Estimated by a model fitted to DFT

Calculations on the oxygen-oxygen pair (O$_{N}$–O$_{i}$) in wurtzite aluminum nitride with surrogate hybrid DFT (HSE06) yield a binding energy (positive = bound) for neutral defects of 3.3 eV.
Calculations on the platinum-silicon pair (Pt$_{C}$–Si$_{C}$) in 4H-silicon carbide with estimated hybrid DFT (HSE06) yield a binding energy (positive = bound) for Pt$_{C}$′ + Si$_{C}^{×}$ → (Pt$_{C}$–Si$_{C}$)′ of 0.28 eV.
Calculations on the carbon-vacancy pair (C$_{Al}$–Va$_{Al}$) in theta-aluminum oxide with estimated hybrid DFT (HSE06) yield a binding energy (positive = bound) for C$_{Al}^{•}$ + Va$_{Al}$′ → (C$_{Al}$–Va$_{Al}$)$^{×}$ of 1.38 eV.
Calculations on the titanium-lithium pair (Ti$_{Hf}$–Li$_{i}$) in ferroelectric orthorhombic hafnia with ML-predicted hybrid DFT (HSE06) yield a binding energy (positive = bound) for E$_{F}$ at midgap of 0.38 eV.
With estimated hybrid DFT (HSE06), we obtain for the calcium-lithium pair (Ca$_{Zn}$–Li$_{i}$) in zinc-blende ZnS (space group F$\bar{4}$3m, no. 216) a binding energy (positive = bound) for Ca$_{Zn}^{×}$ + Li$_{i}^{•}$ → (Ca$_{Zn}$–Li$_{i}$)$^{•}$ of 0.18 eV.
With ML-estimated hybrid DFT (HSE06), we obtain for Nb on Si's site next to interstitial K in α-quartz SiO2 (space group P3221) a binding energy (positive = bound) for Nb$_{Si}^{×}$ + K$_{i}^{•}$ → (Nb$_{Si}$–K$_{i}$)$^{•}$ of 0.33 eV.
With surrogate hybrid DFT (HSE06), we obtain for a pair made of yttrium on the cerium site and a vanadium interstitial defect in fluorite cerium dioxide a binding energy (positive = bound) for Y$_{Ce}$′ + vanadium$_{i}^{••••}$ → (Y$_{Ce}$–vanadium$_{i}$)$^{•••}$ of 1.12 eV.
With ML-hybrid DFT (HSE06), we obtain for Si on In's site next to interstitial H in bixbyite In2O3 (space group Ia-3) a binding energy (positive = bound) for Si$_{In}^{•}$ + H$_{i}^{•}$ → (Si$_{In}$–H$_{i}$)$^{••}$ of 0.3 eV.
Calculations on the lithium-titanium pair (Li$_{Ge}$–Ti$_{Ge}$) in alpha-quartz germania (space group P3$_{1}$21, no. 152) with ML-hybrid DFT (HSE06) yield a binding energy (positive = bound) for neutral defects of 0.95 eV.
Calculations on the tin-nitrogen pair (Sn$_{B}$–N$_{i}$) in boron nitride (space group F$\bar{4}$3m, no. 216) with surrogate hybrid DFT (HSE06) yield a binding energy (positive = bound) for E$_{F}$ at the VBM of -1.22 eV.
Calculations on the nitrogen-manganese pair (N$_{Si}$–Mn$_{i}$) in diamond cubic silicon with ML-predicted hybrid DFT (HSE06) yield a binding energy (positive = bound) for N$_{Si}^{×}$ + Mn$_{i}^{•}$ → (N$_{Si}$–Mn$_{i}$)$^{•}$ of 1.86 eV.
Calculations on the arsenic-hafnium pair (As$_{N}$–Hf$_{Ga}$) in wurtzite gallium(III) nitride with ML-estimated hybrid DFT (HSE06) yield a binding energy (positive = bound) for As$_{N}^{×}$ + Hf$_{Ga}^{•}$ → (As$_{N}$–Hf$_{Ga}$)$^{•}$ of -0.17 eV.
Calculations on the beryllium-sodium pair (Be$_{C}$–Na$_{i}$) in diamond (carbon) with ML-predicted hybrid DFT (HSE06) yield a binding energy (positive = bound) for neutral defects of 6.55 eV.
Calculations on the barium-strontium pair (Ba$_{Zr}$–Sr$_{Hf}$) in HZO (space group Pc, no. 7) (an ordered alloy) with estimated hybrid DFT (HSE06) yield a binding energy (positive = bound) for Ba$_{Zr}^{×}$ + Sr$_{Hf}^{×}$ → (Ba$_{Zr}$–Sr$_{Hf}$)$^{×}$ of 1.03 eV.
Calculations on the phosphorus-zirconium pair (P$_{Zn}$–Zr$_{Ga}$) in IGZO (space group P2/m, no. 10) (an ordered alloy) with surrogate hybrid DFT (HSE06) yield a binding energy (positive = bound) for neutral defects of -0.03 eV.
Calculations on the bromine-silicon pair (Br$_{N}$–Si$_{N}$) in beta-silicon nitride (space group P6$_{3}$/m, no. 176) with ML-estimated hybrid DFT (HSE06) yield a binding energy (positive = bound) for neutral defects of 1.54 eV.